Output of a DFT surrogate for possibly hypothetical materials (not calculations)

orthorhombic Ca7Bi3Te2O8 (space group Cmmm), neutral V(O), O-rich | ML-r²SCAN | defect formation energy: 4.64 eV
R-3m SrCN2(01-12) on P63/mmc LiO(11-20) | ML-r2SCAN+rVV10 with HSE06 band edges | valence offset (film less substrate): 1.10 eV
orthorhombic AgScHfO4(101) slab (space group Imma) | an ML model of the study of adsorption in HSE06 (starting from r2SCAN's structures) | adsorption energy of CO by HSE06: -1.01 eV
monoclinic SrCu2F7 (space group C2/m) | ML-r²SCAN (remark: without LO-TO splitting) | top optical phonon: 550 cm-1
tetragonal Hf4Ti3GaSiO2(001) slab (space group P4/mmm) | ML-GGA-PBEsol | surface energy: 1.50 J/m2
SbSr in contact with a-HfSiO4 | ML-r²SCAN (remark: a learned potential made the glass) | unrelaxed work of separation: 1.53 J/m²
trigonal TaMnAlB4Mo (space group P-3m1) | ML-r²SCAN | bulk modulus: 227 GPa
MoNi3 on GaSb(110) | ML-r²SCAN | interface energy: 0.67 J/m²
trigonal RbLi2AcP2 (space group P-3m1) | ML-HSE | estimated band gap: 1.73 eV
rhombohedral RbHoTe2 (space group R-3m), temperature: 300 | ML-r2SCAN+rVV10 | mean lattice thermal conductivity with one isotope of each element at 300 K by the Boltzmann equation in r2SCAN: 2.64 W/(m K)
CaPdAuBi (space group I4mm) | ML-r²SCAN | bulk modulus: 70 GPa
MgO (space group F-43m), O migration by the vacancy mechanism, charge: -2, path: the easiest | ML-r2SCAN+rVV10 on a learned potential's paths | migration barrier: 1.82 eV
monoclinic Nd17ZnRu6O40 (space group C2/m) | ML-r2SCAN+U | shear modulus: 64 GPa
rhombohedral nickel(III) oxide (Ni2O3) (space group R-3m), Cl(O), in the growth that favours it most | ML-r2SCAN+rVV10 with HSE06 band edges (remark: further charges may be stable) | formation energy with Fermi level in mid gap: 1.87 eV
hexagonal Y3MnGaS7(12-30) slab (space group P6_3), from the bulk band edges | ML-r²SCAN | ionization energy: 5.58 eV
Ru3Co (space group Cmcm), (010) surface | ML-r²SCAN | work function: 4.85 eV
AlGaSb2(110)/Ti3Rh5 interface | ML-r²SCAN | interface energy: 0.42 J/m²
HgNp(PO4)2 (space group C2/m) | ML-HSE | energy of formation: -2.37 eV/atom
AlAs(001)/V3Ir interface | ML-r²SCAN | interface energy: 1.46 J/m²
tetragonal Dy3Mn2 (space group P4_2/mnm) | ML-r²SCAN (remark: 4f levels left out) | estimated band gap: 0.00 eV
Sr3As4(010) on a Mg3NF3(100) substrate | ML-r2SCAN+rVV10 with HSE06 band edges | valence offset (film less substrate): 2.47 eV
cubic BaSiC(110) slab (space group F-43m) | ML-GGA-PBEsol | work function: 2.38 eV
monoclinic LaMoSeClO6 (space group C2/m) | ML-r²SCAN | mean electron mass: 3.9 m_e
6H-SiC(000-1)/LaPb3 interface | ML-r2SCAN with HSE06 band edges (remark: this method failed a lab check) | electron barrier: 2.23 eV
tetragonal indium (In) (space group I4_1/amd), isolated S solute atom | ML-r²SCAN | heat of solution from its element: 0.03 eV
glassy As24Ga11S39Te26 | ML-r2SCAN+D3 (remark: a learned potential made the glass) | estimated gap without tail states: 1.28 eV
I4/mmm Ba2PbO4(001) on I-42d CuInSe2(110) | ML-r2SCAN+rVV10 with HSE06 band edges | valence offset (film less substrate): -1.75 eV
tetragonal MgGe6Zn (space group P4/mmm) | ML-r²SCAN | energy of formation: 0.15 eV/atom
tetragonal Ag8GaAl7S16 (space group I-4) | ML-r²SCAN (remark: without LO-TO splitting) | top optical phonon: 452 cm-1
non-crystalline Ca64La8Ti28 | ML-r²SCAN (remark: a learned potential made the glass; the modulus is about 15% above a fully relaxed glass's) | Young's modulus: 21.7 GPa
orthorhombic LiPrB2 (space group Pnma) | ML-r²SCAN | bulk modulus: 61 GPa
glassy As21Ga6Ge44Te29 | ML-r2SCAN with HSE06's shift (remark: a learned potential made the glass; this method failed a lab check) | estimated Tauc gap: 0.43 eV